Estimated by a model fitted to DFT

* P6/mmm TaB<sub>2</sub>(0001) deposited on Fddd TiSi<sub>2</sub>(001): ML-estimated r2SCAN+rVV10 work of separation (WoS) 4.9 J m-2